{"formula": "CaO2 (calcium dioxide)", "sg": "C2/c", "case": "bromine substituting for oxygen (Br_O)", "xc": "ML-DD-RSH-CAM", "remark": "further charges may be stable", "(+/0) defect level above the top of the valence band [eV]": 3.04}
{"formula": "Si-terminated FeSi-type CoSi(111) with a Pd(001) overlayer", "xc": "ML-r2SCAN+rVV10", "remark": "this method failed a lab check", "work of interfacial separation per unit area [J/m2]": 4.02}
{"formula": "BaSbBi2", "sg": "P4/mmm", "xc": "ML-HSE06 hybrid DFT", "estimated energy band gap [eV]": 0.00}
{"formula": "Rb7Cd3I13", "sg": "I4/mcm", "xc": "ML-r2SCAN+rVV10", "estimated energy band gap [eV]": 3.14}
{"formula": "a-Cu78Y22 (at.%)", "xc": "ML-r2SCAN meta-GGA", "remark": "a learned potential made the glass", "per-atom formation energy [eV atom⁻¹]": -0.12}
{"formula": "cubic GeTe(100) on KNbO3(010)", "xc": "ML-r2SCAN+rVV10 with HSE06 band edges", "valence band step from KNbO3 to GeTe [eV]": 3.50}
{"formula": "Pd2Ag6Ga8Sc (10-1) surface", "sg": "C2/m", "xc": "ML-r2SCAN meta-GGA", "electron work function [eV]": 4.28}
{"formula": "Cs2UO4 (caesium uranate)", "sg": "I4/mmm", "xc": "ML-r2SCAN meta-GGA", "estimated energy band gap [eV]": 2.09}